Estimates, from a fitted model

ML-estimated band gap [electronvolts]:
RbErZn0.85Cd0.15S3 | 3.20
Al2GeTe3 | 1.34
CuZnH8Cl4O4 | 3.15
CuGa0.84In0.16Te2 | 1.24
CuGa0.97Sn0.03S2 | 2.39
Li2AgAs3O6 | 3.29
BaSe0.95S0.05 | 3.41
NdZn0.97Co0.03AsO | 1.77
Fe2.6869Co0.0831Al0.12O4 | 2.02
Ag2Cd3S4 | 1.77
Al0.99Fe0.01BiSCl4 | 2.45
PSI | 2.31
Sm0.01Y2.99GaS6 | 2.85
Bi3Ga4S10 | 1.84
TlNd0.75Sm0.25Se2 | 1.48
SnNb1.9Ta0.1O6 | 2.45
Mg3Br50Sn8 | 2.38
ZnCsAsSe4 | 1.97
KCr0.39Fe1.61O4 | 1.50
Gd0.97Sm0.03VO4 | 3.77
Ga4C3 | 1.57
Pb2KI5 (No. 140) | 2.42
K2ZnAsS4F | 2.88
GeS0.65Se0.35 | 1.43
RbLa2TaO6 | 4.61
AgGdSrSe3 | 2.14
Al6Na2RbClO10 | 6.08
BaAlBi3Se7 | 1.03
AlSrLiCl6 | 7.48
CdPSe2.88Pt0.12 | 2.08
As3Pb5FO9 | 3.14
Bi13Cs9S24 | 1.31